Estimates, from a fitted model

# ML-estimated ε_0; ML-estimated band gap [eV]
AlAs6NbO21Zr, 9.2 3.96
RbNb0.98As0.02O3, 63 3.34
NiO8Pt3Sr, 8.6 1.87
CdMg2N2 (I-42d, no. 122), 15.7 1.89
Al3EuO12Sm4, 18.8 3.38
La2FeF9, 11.0 4.37
CoSn0.96Pd0.04F6, 5.2 3.53
GdO6TaZr, 28.6 4.59
CsO3Ta, 127 3.86
HoTi0.5Zr0.5TaO6, 25.6 3.73
Cl3DyH4O11, 5.8 6.89
As2Se0.9Te2.1, 223 0.72
Mg2O16RuSi4Sr4, 8.3 2.75
Li0.75CoO1.25S0.75, 10.6 1.52
FeS3Tb, 20.7 0.78
GeO8V4, 14.5 0.92